Estimated by a model fitted to DFT

{"formula": "bixbyite Y2O3", "case": "P substituting O and migrating via a O vacancy [-1]", "xc": "ML-HSE06", "long-range migration barrier [eV]": 2.67}
{"formula": "4H-SiC", "case": "titanium on the silicon site beside substitutional magnesium on the carbon sublattice", "xc": "ML-HSE06", "remark": "shallow levels aren't counted", "0/-1 thermodynamic level (from VBM) [eV]": 1.62}
{"formula": "θ-Al2O3", "case": "Hf on Al's site next to W on Al's site", "xc": "ML-estimated HSE06", "remark": "shallow levels aren't counted", "position of the +3/+2 level above the VBM [eV]": 2.24}
{"formula": "HfO2", "sg": "Pca21", "case": "B on Hf's site next to a vacancy of Hf", "xc": "ML-estimated HSE06", "remark": "shallow levels aren't counted", "transition level below conduction band (-1/-2) [eV]": 4.18}
{"formula": "diamond cubic Si", "case": "nearest-neighbor pair of a K_i interstitial and a S_Si substitution", "xc": "ML-predicted HSE06", "binding energy (positive if they attract) (S_Si(0) + K_i(+1) + e⁻ → S_Si–K_i(0)) [eV]": 0.8}
{"formula": "Hf0.5Zr0.5O2 in hafnia's polar orthorhombic form, with Hf and Zr in alternate (001) planes", "case": "one Na atom in place of a host Hf atom paired with an extra Cr atom between lattice sites at nearest-neighbour distance", "xc": "ML-HSE06", "fixed-charge binding energy (q = -4) [eV]": 0}
{"formula": "β-Ga2O3", "sg": "C2/m", "case": "Sc_Ga substitutional defect immediately neighbouring a vacancy left by a missing Ga atom", "xc": "ML-predicted HSE06", "binding energy of the complex formed via Sc_Ga(0) + v_Ga(-1) → Sc_Ga–v_Ga(-1) [eV]": 0.07}
{"formula": "wurtzite AlN", "case": "first-neighbour pair formed by a single Li atom replacing Al and an extra Ni atom between lattice sites", "xc": "estimated HSE06", "remark": "shallow levels aren't counted", "transition level above valence band (-1/-2) [eV]": 4.04}